# Learned estimates of DFT results (not simulated directly)

ML-r2SCAN+rVV10 with HSE06 band edges predicts that F-43m ZnS(100) on F-43m InP(110) has a barrier height for holes going from the film to the substrate of -0.88 eV.
ML-r2SCAN+rVV10 with HSE06 band edges predicts that Cu2HgSiTe4(110) [I-42m] with a LaSeF(0001) [P63/mmc] overlayer has a barrier height for holes going from the film to the substrate of -0.68 eV.
ML-r2SCAN+rVV10 with HSE06 band edges gives I-42d AgGaS2(101) on R-3m KNdTe2(10-11) (remark: 4f levels left out) a barrier height for holes going from the film to the substrate of -0.70 eV.
ML-r2SCAN+rVV10 with HSE06 band edges gives MgGeP2(110) [I-42d] with a PrOCl(001) [P4/nmm] overlayer (remark: 4f levels left out) a barrier height for holes going from the film to the substrate of -2.50 eV.
ML-r2SCAN+rVV10 with HSE06 band edges predicts that ScAlN2(110) [Pmc21] [wurtzite (10-10)] with a BaO(100) [Fm-3m] overlayer, lattice match 2 has a barrier height for holes going from the film to the substrate of -0.81 eV.
ML-r2SCAN+rVV10 with HSE06 band edges gives F-43m ZnS(110) on C2/m As2Te3(001) a barrier height for holes going from the film to the substrate of -1.32 eV.
ML-r2SCAN+rVV10 with HSE06 band edges predicts that C2/c GdNbO4(010) on P21/c TaON(100), fit 2 (remark: 4f levels left out) has a barrier height for holes going from the film to the substrate of -1.56 eV.
ML-r2SCAN+rVV10 with HSE06 band edges gives Sc2Si2O7(110) [C2/m] with a KMnF3(100) [Pm-3m] overlayer a barrier height for holes going from the film to the substrate of 1.34 eV.
ML-r2SCAN+rVV10 with HSE06 band edges predicts that MoTe2(0001) [P63/mmc] with an In2O3(110) [Ia-3] overlayer has a barrier height for holes going from the film to the substrate of -1.53 eV.
ML-r2SCAN+rVV10 with HSE06 band edges gives P42/nmc HfO2(001) on P-3m1 CaMg2N2(0001) a barrier height for holes going from the film to the substrate of -3.80 eV.
ML-r2SCAN+rVV10 with HSE06 band edges predicts that LaScO3(001) [Pnma] with a KTaO3(110) [Pm-3m] overlayer has a barrier height for holes going from the film to the substrate of -0.26 eV.
ML-r2SCAN+rVV10 with HSE06 band edges predicts that NdCuS2(001) [P21/c] with a Pr2O3(110) [Ia-3] overlayer (remark: 4f levels left out) has a barrier height for holes going from the film to the substrate of -1.98 eV.
ML-r2SCAN+rVV10 with HSE06 band edges predicts that Cu3NbS4(100) [P-43m] with a PdSe(001) [P42/mbc] overlayer has a barrier height for holes going from the film to the substrate of 0.77 eV.
ML-r2SCAN+rVV10 with HSE06 band edges predicts that Cmcm Ta3N5(001) on F-43m SiC(110) has a barrier height for holes going from the film to the substrate of -0.50 eV.
ML-r2SCAN+rVV10 with HSE06 band edges predicts that SrCuAs(0001) [P63/mmc] with a PbBr2(101) [Pnma] overlayer has a barrier height for holes going from the film to the substrate of -3.26 eV.
ML-r2SCAN+rVV10 with HSE06 band edges gives Sb2Te2Se(0001) [R-3m] with a MnTe(11-20) [P63/mmc] overlayer a barrier height for holes going from the film to the substrate of -0.02 eV.
ML-r2SCAN+rVV10 with HSE06 band edges predicts that Ba2Bi2O5(100) [P21/c] with a MgSiN2(010) [Pna21] overlayer has a barrier height for holes going from the film to the substrate of -0.09 eV.
ML-r2SCAN+rVV10 with HSE06 band edges predicts that Fm-3m Ar(110) on F-43m CdTe(110) has a barrier height for holes going from the film to the substrate of -5.57 eV.
ML-r2SCAN+rVV10 with HSE06 band edges gives MoSe2(0001) [P63/mmc] with a HfZrO4(001) [P-1] [baddeleyite (001)] overlayer a barrier height for holes going from the film to the substrate of -2.64 eV.
ML-r2SCAN+rVV10 with HSE06 band edges predicts that ZnS(100) [F-43m] with a SnS2(0001) [P-3m1] overlayer, lattice match 2 has a barrier height for holes going from the film to the substrate of -1.46 eV.
ML-r2SCAN+rVV10 with HSE06 band edges predicts that BiVO4(11-1) [C2/c] with a SrBi2O4(100) [C2/m] overlayer has a barrier height for holes going from the film to the substrate of 0.34 eV.
ML-r2SCAN+rVV10 with HSE06 band edges gives Ba3P14(10-1) [P21/c] with a K2MgH4(001) [I4/mmm] overlayer a barrier height for holes going from the film to the substrate of 0.34 eV.
ML-r2SCAN+rVV10 with HSE06 band edges gives ZnGeN2(110) [I-42d] with a CdTe(110) [F-43m] overlayer a barrier height for holes going from the film to the substrate of 1.03 eV.
ML-r2SCAN+rVV10 with HSE06 band edges gives Fm-3m MgO(100) on R-3c NdAlO3(10-14), fit 2 (remark: 4f levels left out) a barrier height for holes going from the film to the substrate of 1.18 eV.
ML-r2SCAN+rVV10 with HSE06 band edges predicts that RbErO2(10-14) [R-3m] with a BaSe3(100) [P-421m] overlayer (remark: 4f levels left out) has a barrier height for holes going from the film to the substrate of 0.44 eV.
ML-r2SCAN+rVV10 with HSE06 band edges gives MgB9N(10-11) [R-3m] with a Ge2ON2(010) [Cmc21] overlayer, lattice match 2 a barrier height for holes going from the film to the substrate of -2.06 eV.
ML-r2SCAN+rVV10 with HSE06 band edges predicts that ZnF2(100) [P42/mnm] with a BaBr2(001) [Pnma] overlayer has a barrier height for holes going from the film to the substrate of 2.57 eV.
ML-r2SCAN+rVV10 with HSE06 band edges predicts that Cs2SnCl6(100) [Fm-3m] with a Lu2Ti2O7(100) [Fd-3m] overlayer, lattice match 3 has a barrier height for holes going from the film to the substrate of 0.94 eV.
ML-r2SCAN+rVV10 with HSE06 band edges gives SrTiO3(100) [Pm-3m] with a MgTiO3(01-12) [R-3] overlayer a barrier height for holes going from the film to the substrate of -0.61 eV.
ML-r2SCAN+rVV10 with HSE06 band edges predicts that P-3m1 SnSe2(0001) on I41/a ZrGeO4(112) has a barrier height for holes going from the film to the substrate of 2.10 eV.
ML-r2SCAN+rVV10 with HSE06 band edges gives BaHI(001) [P4/nmm] with a ZnSe(110) [F-43m] overlayer a barrier height for holes going from the film to the substrate of -0.04 eV.
ML-r2SCAN+rVV10 with HSE06 band edges predicts that Ba2TiO4(001) [P21/c] with a Ba3Nb2O8(01-12) [R-3m] overlayer has a barrier height for holes going from the film to the substrate of -0.70 eV.